These calculated values have been blurred a little, so none is exact.

[approximate r²SCAN (VASP, relaxed, k points: 4)] The energy of segregation from the bulk for the Al-on-Ge defect in atomic layer 5 (site 3, next to 3 Ge and 1 Si atoms) of the Si0.5Ge0.5/amorphous Ti0.50(Si,Ge)0.50 junction, sample 9 is about -0.3 eV.
Q: What is the approximate r²SCAN+rVV10 with HSE06 band edges valence-band edge of MoTeS above that of WSSe for WSSe on MoTeS (remark: this method failed a lab check: barrier for holes)? A: about -1.1 eV.
For interstitial Ag (Ag_i) diffusion in α-quartz germanium dioxide (1+ charge state), the activation barrier for 3D migration (upper bound) at the approximate DFT-r2SCAN level of theory is 1.08 eV.
The approximate DFT-r2SCAN ΔE_seg (GaAs bulk → interface) for substitutional O on the As site at the In0.25Ga0.75As/GaAs(001) interface (0.78×10¹⁴ cm⁻²) is -0.43 eV.
Approximate DFT-r2SCAN E(2-/0) - E_VBM for the complex formed by B substituting for Si and antisite Si on the N sublattice in beta-silicon nitride (P6_3/m, #176) (remark: B_Si–Si_N(0) can rearrange into a lower defect; B_Si–Si_N(-2) can rearrange into a lower defect; B_Si–Si_N can rearrange into a lower defect): 3.25 eV.
For reference, the approximate DFT-HSE06 binding energy Eb (energy released on pairing) for neutral pair from neutral constituents for the complex formed by N substituting for O and Ta substituting for Sn in rutile tin dioxide is about 1.31 eV.
In the case of R-3c Ga2O3(01-12) on Fdd2 PtF4(100), the valence-band edge of Ga2O3 above that of PtF4 from approximate r²SCAN+rVV10 with HSE06 band edges is -0.55 eV.
For interstitial Cu (Cu_i) diffusion in α-quartz silica (1+ charge state), the energy barrier for migration along [0 0 1] at the approximate DFT-HSE06 level of theory is 0.1 eV.
For reference, the approximate DFT-HSE06 E(-/0) - E_VBM for Ti substituting for Al in sapphire (alumina) is about 6.68 eV.
The approximate DFT-HSE06 prediction for the binding energy Eb (energy released on pairing) for neutral pair from neutral constituents of the complex formed by Zr substituting for Y and a native O interstitial in bixbyite yttrium oxide is about 2.76 eV.
Based on approximate r²SCAN+rVV10 with HSE06 band edges, the Schottky barrier to the conduction band for lead(II) oxide (100) with a Cu3Au(111) overlayer (remark: this method failed a lab check: a barrier's change between two metals on one substrate) is estimated at 1.6 eV.
The E(3+/4+) - E_VBM obtained with approximate DFT-HSE06 for a vacancy of O next to a vacancy of O in anatase TiO2 (I41/amd) (remark: the host may rearrange around v_O–v_O(+3); at or just beyond a band edge in HSE06) is 3.82 eV.
